## rhombohedral Cs$_{2}$Ba$_{3}$Au$_{18}$ (space group R-3m)
ML-r²SCAN+rVV10 results
energy of formation: -0.40 eV/atom

## monoclinic NaCrW$_{2}$O$_{8}$ (011) surface (space group P2/c)
ML-r²SCAN+rVV10 results
ionization energy: 6.14 eV

## monoclinic NaCoRuCl$_{6}$ (space group P2$_{1}$)
ML-hybrid DFT (HSE06) results
estimated band gap: 2.13 eV

## Mn13Fe2Si (space group P-6m2)
ML-DFT (r2SCAN) results
mean linear thermal expansion at 300 K: 15.2 ppm/K

## film of face-centered cubic Au (100) on monoclinic XeF$_{4}$ (10-2)
ML-r²SCAN+rVV10 with HSE06 band edges results
remark: this method failed a lab check
electron barrier: 0.92 eV

## TlBaBiTeO6 (space group P4/nmm)
ML-r²SCAN+rVV10 results
energy of formation: -1.66 eV/atom

## Si$_{0.92}$Y$_{0.08}$O$_{1.238}$N$_{0.481}$ glass
ML-DFT (r2SCAN) results
remark: a learned potential made the glass
formation energy: -2.36 eV/atom

## trigonal Ba$_{3}$MnNb$_{2}$O$_{9}$ (space group P-3m1), neutral oxygen monovacancy, O-rich limit
ML-r²SCAN+U results
defect formation energy: 6.11 eV

## W3S4 (space group P-1)
ML-DFT (r2SCAN) results
remark: without LO-TO splitting
top optical phonon: 426 cm-1

## Nb4N5 (space group I4/m)
ML-DFT (r2SCAN) results
mean linear thermal expansion at 300 K: 6.6 ppm/K

## orthorhombic K$_{2}$Cu$_{6}$O$_{7}$ (010) surface (space group Pnnm)
ML-DFT (r2SCAN) results
ionization energy: 2.97 eV

## hexagonal Zn$_{14}$InBi (0001) surface (space group P-6m2)
ML-DFT (r2SCAN) results
surface energy: 0.35 J/m2